Surrogate-model predictions

| compound | functional | remark | result |
|---|---|---|---|
| Ca(001) on rock salt-type LiF(110) | ML-predicted r²SCAN+rVV10 | this method failed a lab check: a work of adhesion's change between two substrates | work of separation (WoS) 0.58 J m-2 |
| Fm-3m ThP(100) on F-43m VFeSb(110) | ML-predicted r²SCAN+rVV10 | this method failed a lab check: work of separation | work of interfacial separation 2.11 J m-2 |
| R-3m RbHoSe2(10-14) on Pm-3m RbCaF3(110) | ML-predicted r²SCAN+rVV10 | - | work of interfacial separation 0.63 J m-2 |
| SiC(110) (F-43m)/cubic FeSi(110) junction | ML-predicted r²SCAN+rVV10 | - | work of interfacial separation 4.16 J m-2 |
| hexagonal LaGa₂(10-12)/orthorhombic BaZnF₄(010) junction | ML-predicted r²SCAN+rVV10 | this method failed a lab check: work of separation | work of interfacial separation 0.73 J m-2 |
| Heusler Co₂MnSn(100)/orthorhombic SrHfO₃(101) junction | ML-predicted r²SCAN+rVV10 | this method failed a lab check: work of separation | work of interfacial separation 2.26 J m-2 |
| cubic PbSe(100)/skutterudite CoSb₃(110) junction | ML-predicted r²SCAN+rVV10 | - | work of interfacial separation 0.81 J m-2 |
| P6/mmm YB2(11-20) on Fm-3m Al(100) | ML-predicted r²SCAN+rVV10 | - | work of interfacial separation 2.37 J m-2 |
| cubic La(100)/spinel MgSc₂S₄(100) junction | ML-predicted r²SCAN+rVV10 | this method failed a lab check: work of separation | work of interfacial separation 2.09 J m-2 |
| bcc Nb(100)/γ-AgI(100) junction | ML-predicted r²SCAN+rVV10 | this method failed a lab check: work of separation | work of interfacial separation 1.89 J m-2 |
| trigonal Ta₂C(0001)/rhombohedral Ga₂O₃(01-12) junction | ML-predicted r²SCAN+rVV10 | this method failed a lab check: work of separation | work of interfacial separation 3.43 J m-2 |
| Ag(001) on CaZrO3(001) (orthorhombic perovskite structure) | ML-predicted r²SCAN+rVV10 | this method failed a lab check: a work of adhesion's change between two substrates | work of separation (WoS) 0.78 J m-2 |
| hexagonal LaGa₂(0001)/tetragonal Ba₂OTe(001) junction | ML-predicted r²SCAN+rVV10 | this method failed a lab check: work of separation | work of interfacial separation 0.65 J m-2 |
| tetragonal Pb₂ZrTiO₆(110) [perovskite (100)]/rhombohedral CuInO₂(01-12) junction | ML-predicted r²SCAN+rVV10 | - | work of interfacial separation 1.11 J m-2 |
| hexagonal NbN(10-10)/hexagonal PrBr₃(10-11) junction | ML-predicted r²SCAN+rVV10 | this method failed a lab check: work of separation | work of interfacial separation 0.28 J m-2 |
| Pmmn Ag3Sn(100) on C2/m Ni3Sn4(100) | ML-predicted r²SCAN+rVV10 | - | work of interfacial separation 2.11 J m-2 |